Machine-learning estimates for known or invented materials (not calculations):

ML-r2SCAN+rVV10 gives orthorhombic Li3PO4(110) on top of orthorhombic ZnSiN2(100), coincidence cell 4 (remark: this method failed a lab check) a work of separation (WoS) of 1.3 J m⁻².